Rough figures, taken from calculations and perturbed at random

approximate HSE06 run on corundum (Al2O3), interstitial O next to interstitial O finished: charge-neutral pair binding energy = 0.45 eV